Approximate values from a learned model (not simulated directly).

ML-r2SCAN run on CoRhSnV in #216 finished: estimated band gap = 0.00 eV
ML-r2SCAN run on Ge2IrMn2RhTi2 in #115 finished: estimated band gap = 0.32 eV
ML-r2SCAN+rVV10 run on aluminium monotelluride in #166 finished: estimated band gap = 1.09 eV
ML-r2SCAN run on BaSrGe in Pnma finished: estimated band gap = 0.43 eV
ML-r2SCAN run on CeNa4S5 in #87 finished: estimated band gap = 0.64 eV
ML-r2SCAN+U run on Cu2O6V in #102 finished: estimated band gap = 0.08 eV
ML-r2SCAN run on AlSn3 in #63 finished: estimated band gap = 0.00 eV
ML-r2SCAN run on Ta9Al12Cu3B8C3 in Cmm2 finished: estimated band gap = 0.00 eV